{"formula": "Sr2DyRuO6", "sg": "P21212", "xc": "ML-DFT-HSE06", "remark": "4f levels left out", "estimated band gap E_g [eV]": 2.50}
{"formula": "CaAl3Ag2Sn2F25", "sg": "C2221", "xc": "ML-DFT-HSE06", "estimated band gap E_g [eV]": 2.95}
{"formula": "CaHf4RhCo4PtSb6", "sg": "P3m1", "xc": "ML-DFT-HSE06", "estimated band gap E_g [eV]": 0.00}
{"formula": "Zn3GaBP2O11", "sg": "P2/m", "xc": "ML-DFT-HSE06", "estimated band gap E_g [eV]": 5.39}
{"formula": "BaMg2As2", "sg": "I4/mmm", "xc": "ML-DD-RSH-CAM with spin-orbit coupling", "estimated band gap E_g [eV]": 1.36}
{"formula": "Ga2Ni7S8O", "sg": "P-4m2", "xc": "ML-DFT-HSE06", "estimated band gap E_g [eV]": 0.03}
{"formula": "NaYMg6O8", "sg": "Immm", "xc": "ML-DFT-HSE06", "estimated band gap E_g [eV]": 5.38}
{"formula": "TiMnVSi6", "sg": "P1", "xc": "ML-DFT-HSE06", "estimated band gap E_g [eV]": 0.00}
{"formula": "WZn7Ge8As12Sb4", "sg": "P1", "xc": "ML-DFT-HSE06", "estimated band gap E_g [eV]": 0.48}
{"formula": "Bi10MnTe7", "sg": "P3m1", "xc": "ML-DFT-HSE06", "estimated band gap E_g [eV]": 0.12}
{"formula": "Li6Sn2O7", "sg": "C2/c", "xc": "ML-DD-RSH-CAM with spin-orbit coupling", "estimated band gap E_g [eV]": 6.75}
{"formula": "CdHgAu4O8", "sg": "P4/nmm", "xc": "ML-DD-r2SCANH with spin-orbit coupling", "estimated band gap E_g [eV]": 2.42}
{"formula": "La2CuAg4Si3", "sg": "P-4m2", "xc": "ML-DFT-HSE06", "estimated band gap E_g [eV]": 0.00}
{"formula": "Cd2BeO3", "sg": "P63mc", "xc": "ML-DFT-HSE06", "estimated band gap E_g [eV]": 1.80}
{"formula": "RbGdCdTe3", "sg": "Cmcm", "xc": "ML-DFT-HSE06", "estimated band gap E_g [eV]": 2.24}
{"formula": "CuGa5Te8", "sg": "P-42m", "xc": "ML-DFT-HSE06", "estimated band gap E_g [eV]": 1.03}
{"formula": "ArRbAgSe", "sg": "R-3m", "xc": "ML-DFT-HSE06", "estimated band gap E_g [eV]": 2.21}
{"formula": "Cd17SnTe7S12", "sg": "Ama2", "xc": "an ML model of an optimally tuned hybrid with spin-orbit coupling", "estimated band gap E_g [eV]": 1.62}
{"formula": "Tb2AgSbS5", "sg": "Cmc21", "xc": "ML-DFT-HSE06", "remark": "4f levels left out", "estimated band gap E_g [eV]": 1.12}
{"formula": "K2Sn(BO3)2", "sg": "R3c", "xc": "ML-HSEsol", "estimated band gap E_g [eV]": 4.84}
{"formula": "MgNiW2O8", "sg": "Cm", "xc": "ML-DFT-HSE06", "estimated band gap E_g [eV]": 4.10}
{"formula": "Sn(TlF4)2", "sg": "C2", "xc": "ML-HSE06+D3", "estimated band gap E_g [eV]": 2.94}
{"formula": "SiB4CO6", "sg": "F-43m", "xc": "ML-DFT-HSE06", "estimated band gap E_g [eV]": 5.85}
{"formula": "ZrGa4O8", "sg": "P-421m", "xc": "ML-DFT-HSE06", "estimated band gap E_g [eV]": 4.35}